Approximate values from a learned model for real and hypothetical materials (not calculations).

Tb2O3 (space group P-3m1); ML-r²SCAN; electron effective mass m*: 0.9 m_0